{"formula": "Au4LiTi5", "sg": "P4/mmm", "xc": "ML-DFT-r2SCAN", "incompressibility [GPa]": 127}
{"formula": "V(110) on a V-ended VB2(0001) substrate", "xc": "ML-r2SCAN+rVV10", "remark": "this method failed a lab check", "work of separation W_sep [J m-2]": 5.7}